Machine-learning estimates for materials that may not exist (not simulated directly):

Q: What does ML-r2SCAN+rVV10 with HSE06 band edges give for TiAl(101) on LaScO3(100) (orthorhombic perovskite structure)?
A: The barrier height Φ_Bn is 1.50 eV.

Q: What does ML-r2SCAN+rVV10 with HSE06 band edges give for Re(0001) in contact with BaO-terminated cubic perovskite-structured BaZrO₃(001)?
A: The barrier height Φ_Bn is 1.52 eV.

Task: estimate the ML-r2SCAN+rVV10 with HSE06 band edges result for V(110) on Bi2O3(−101) (bismite structure).
Answer: barrier height Φ_Bn 1.06 eV

Q: What does ML-r2SCAN+rVV10 with HSE06 band edges give for RuAl(110) in contact with SiO₂(001) (α-cristobalite type)?
A: The barrier height Φ_Bn is 3.33 eV.

Task: estimate the ML-r2SCAN+rVV10 with HSE06 band edges result for Rh(111) on MgTiO3(0001) (ilmenite structure).
Answer: barrier height Φ_Bn 2.28 eV

Task: estimate the ML-r2SCAN+rVV10 with HSE06 band edges result for Ca(111) in contact with TiO2-terminated cubic perovskite-structured SrTiO₃(001).
Answer: barrier height Φ_Bn -0.13 eV

Q: What does ML-r2SCAN+rVV10 with HSE06 band edges give for CuAu(101) in contact with orthorhombic perovskite-structured CaTiO₃(100)?
A: The barrier height Φ_Bn is 0.39 eV.

Q: What does ML-r2SCAN+rVV10 with HSE06 band edges give for Au(001) in contact with wurtzite-structured AlN(101̄0)?
A: The barrier height Φ_Bn is 3.43 eV.